ML-r²SCAN gives NiYP7O20 (Pbcn) a largest phonon band gap of 106 1/cm. ML-r²SCAN gives Mo2(TeO4)3 (R-3) a largest phonon band gap of 119 1/cm.